Estimated by a model fitted to DFT

Within surrogate r2SCAN+rVV10, orthorhombic PdSi(011)/tetragonal SnO2(101) (remark: this method failed a lab check: work of separation) is found to have an interfacial work of separation of 2.06 J/m².